ML estimates for known or invented materials

With ML-HSE06, we obtain for a Be4Ge4N7O(10-14) slab (R3) (from the bulk band edges) a VBM depth below vacuum of 6.48 eV.

Calculations on a GeI8Na6(1 0 0) slab (Fm-3m) (from the bulk band edges) with ML-HSE06 yield a VBM depth below vacuum of 6.03 eV.

With ML-r²SCAN, we obtain for an InO4SrTl(1 1 -2) slab (P21/m) (from the bulk band edges) a VBM depth below vacuum of 5.79 eV.

With ML-r²SCAN, we obtain for the (1 0 -1) face of CsCrO3Cl (caesium chlorochromate) (P21/c) (from the bulk band edges) a VBM depth below vacuum of 7.85 eV.

With ML-HSE06, we obtain for a K4MoS8W(1 1 1) slab (Pnma) (from the bulk band edges) a VBM depth below vacuum of 5.36 eV.

With ML-HSE06, we obtain for a Cu2Ga2O5(1 -1 0) slab (P-1) (from the bulk band edges) a VBM depth below vacuum of 7.05 eV.

Calculations on an olivine-type Mg2Se4Sn(0 1 0) slab (from the bulk band edges) with ML-r²SCAN+rVV10 yield a VBM depth below vacuum of 6.19 eV.

Calculations on a BaBi2S4(1 1 1) slab (C2/c) (from the bulk band edges) with ML-r²SCAN yield a VBM depth below vacuum of 5.22 eV.

Calculations on the (20-1) surface of Ta2ZnMoTe2S2 (C2) (from the bulk band edges) with ML-r²SCAN yield a VBM depth below vacuum of 4.65 eV.

Calculations on a KCr(SO4)F·2H2O(0 0 1) slab (P21/m) (from the bulk band edges) with ML-r²SCAN+U yield a VBM depth below vacuum of 4.33 eV.

With ML-r²SCAN+U, we obtain for the (0 0 1) face of FeNbO4 (ferric niobate) (C2/m) (from the bulk band edges) a VBM depth below vacuum of 6.94 eV.

Calculations on a B2BaS4(0 1 0) slab (P21/c) (from the bulk band edges) with ML-HSE06 yield a VBM depth below vacuum of 6.04 eV.

With ML-HSE06, we obtain for an O6SrTaV(1 0 0) slab (P21/c) (from the bulk band edges) a VBM depth below vacuum of 8.77 eV.

With ML-HSE06, we obtain for a B2O13S3Sr(1 0 0) slab (Pnma) (from the bulk band edges) a VBM depth below vacuum of 10.34 eV.

With ML-HSE06, we obtain for a K2O8PbSe2(01-12) slab (R-3m) (from the bulk band edges) a VBM depth below vacuum of 7.41 eV.

Calculations on a double perovskite Ca2CrO6Ta(0 1 0) slab (from the bulk band edges) with ML-r²SCAN+U yield a VBM depth below vacuum of 5.99 eV.

With ML-r²SCAN, we obtain for an O5TaV(1 0 1) slab (Pnma) (from the bulk band edges) a VBM depth below vacuum of 9.26 eV.

Calculations on the (1 2 0) face of MoO3 (molybdic anhydride) (Ama2) (from the bulk band edges) with ML-HSE06 yield a VBM depth below vacuum of 9.31 eV.

Calculations on an Al4InP5(0 1 0) slab (Imm2) (from the bulk band edges) with ML-r²SCAN+rVV10 yield a VBM depth below vacuum of 5.82 eV.

With ML-HSE06, we obtain for the (10-1) surface of UB6O12 (P-1) (from the bulk band edges) a VBM depth below vacuum of 8.95 eV.

With ML-r²SCAN+rVV10, we obtain for a Ba2PbS4(1 0 1) slab (Pnma) (from the bulk band edges) a VBM depth below vacuum of 5.18 eV.

Calculations on a CuH3S2(1 2 0) slab (Ibam) (from the bulk band edges) with ML-HSE06 yield a VBM depth below vacuum of 5.95 eV.

Calculations on a S7Sr3Th(1 0 1) slab (Imm2) (from the bulk band edges) with ML-r²SCAN+rVV10 yield a VBM depth below vacuum of 4.82 eV.

Calculations on an AtBa2Bi(10-11) slab (R-3m) (from the bulk band edges) with ML-HSE06 yield a VBM depth below vacuum of 3.58 eV.